Output of a DFT surrogate for possibly hypothetical materials:

We ran ML-DFT (PBEsol) on Nb3Si21Ir14 in Im-3m, no. 229 and found that its incompressibility is 233 GPa.